Machine-learning estimates, not calculations

compound	method	remark	W_sep [J/m^2]
monoclinic B4C(010) with a tetragonal La2BiO2(101) overlayer	estimated r²SCAN+rVV10	this method failed a lab check: work of separation	2
cubic YNiSb(110) with a tetragonal In(101) overlayer	estimated r²SCAN+rVV10	this method failed a lab check: work of separation	1.5
orthorhombic CrB(111) with a tetragonal Hf2Si(211) overlayer	estimated r²SCAN+rVV10	-	4.19
tetragonal Hf3Ge2(110) with a hexagonal Ti5Si3(10-10) overlayer	estimated r²SCAN+rVV10	-	3.97
cubic V3Sb(110) with a tetragonal Nb5Si3(110) overlayer	estimated r²SCAN+rVV10	-	5.05
hexagonal K3P(10-10) with a trigonal SrMg2As2(0001) overlayer	estimated r²SCAN+rVV10	-	0.5
cubic Au(110) with a hexagonal Zr(10-11) overlayer	estimated r²SCAN+rVV10	-	4.03
monoclinic MoO2(010) with a cubic HoRh(110) overlayer	estimated r²SCAN+rVV10	-	2.5
tetragonal Pd4Se(100) with an orthorhombic CoB(001) overlayer	estimated r²SCAN+rVV10	-	4.35
cubic NaBr(100) with an orthorhombic RuAs2(101) overlayer	estimated r²SCAN+rVV10	-	0.34
cubic ZnSe(110) with a cubic La2O3(110) overlayer	estimated r²SCAN+rVV10	-	1.19
cubic LaRh2(100) with a cubic Li(100) overlayer	estimated r²SCAN+rVV10	-	2.07